Properties predicted by machine learning for known or invented materials

According to ML-DFT (r2SCAN), CaSe<sub>3</sub>O<sub>4</sub> [Pm-3n, #223] (300 K) has an isotopically pure lattice thermal conductivity of 1.67 W/m-K.